Calculated results with some random noise added

{"formula": "4H-SiC", "case": "O-Cl pair (Oᵢ–Cl(C))", "xc": "approximate HSE06", "charge-state transition level (-/0) under the CBM [eV]": 0.26}
{"formula": "alpha-quartz SiO₂", "case": "P-C pair (PSi–CO)", "xc": "approximate HSE06", "remark": "C_O–P_Si(-1) is lower with its parts further apart; C_O–P_Si(-3) has rearranged away from the named sites; the host may rearrange around C_O–P_Si(-3); C_O–P_Si(-3) may not be converged; at or just beyond a band edge in HSE06", "charge-state transition level (3-/-) under the CBM [eV]": -0.05}
{"formula": "alpha-Al₂O₃", "case": "Zn-N pair (ZnAl–NO)", "xc": "approximate HSE06", "remark": "the host may rearrange around N_O–Zn_Al(+3)", "charge-state transition level (2+/3+) under the CBM [eV]": 7.08}
{"formula": "monoclinic HfO₂", "case": "S-C pair (SO–CO)", "xc": "approximate HSE06", "remark": "a level of C_O–S_O may be missing", "charge-state transition level (2-/0) under the CBM [eV]": 1.43}
{"formula": "gallium arsenide GaAs", "case": "vacancy-S pair (VAs–SAs)", "xc": "approximate HSE06", "remark": "the host may rearrange around S_As–v_As(0); S_As–v_As can rearrange into a lower defect", "charge-state transition level (0/2+) under the CBM [eV]": 1.09}
{"formula": "gallium phosphide GaP", "case": "vacancy-Mg pair (VGa–MgGa)", "xc": "approximate HSE06", "remark": "Mg_Ga–v_Ga(0) can rearrange into a lower defect; Mg_Ga–v_Ga(-1) can rearrange into a lower defect; Mg_Ga–v_Ga can rearrange into a lower defect", "charge-state transition level (-/0) under the CBM [eV]": 1.47}
{"formula": "C-type Y₂O₃", "case": "O-O pair (Oᵢ–Oᵢ)", "xc": "approximate HSE06", "charge-state transition level (0/+) under the CBM [eV]": 4.19}
{"formula": "Si", "case": "Ga-Al pair (GaSi–AlSi)", "xc": "approximate HSE06", "charge-state transition level (-/0) under the CBM [eV]": 0.42}
{"formula": "magnesium oxide MgO", "case": "Ti-B pair (TiMg–BMg)", "xc": "approximate HSE06", "remark": "B_Mg–Ti_Mg(-2) has rearranged away from the named sites; the host may rearrange around B_Mg–Ti_Mg(-2); some electrons of B_Mg–Ti_Mg(-2) may be the host's own; B_Mg–Ti_Mg can rearrange into a lower defect", "charge-state transition level (2-/-) under the CBM [eV]": 0.51}
{"formula": "monoclinic Ga₂O₃", "case": "Be-Al pair (BeGa–AlGa)", "xc": "approximate HSE06", "charge-state transition level (0/+) under the CBM [eV]": 3.52}
{"formula": "hexagonal La₂O₃", "case": "O-Al pair (Oᵢ–Al(La))", "xc": "approximate HSE06", "remark": "the host may rearrange around Al_La–O_i(+2)", "charge-state transition level (+/2+) under the CBM [eV]": 4.63}
{"formula": "rutile SnO₂", "sg": "P4₂/mnm, #136", "case": "Sb-Al pair (SbSn–AlSn)", "xc": "approximate HSE06", "charge-state transition level (0/+) under the CBM [eV]": 2.59}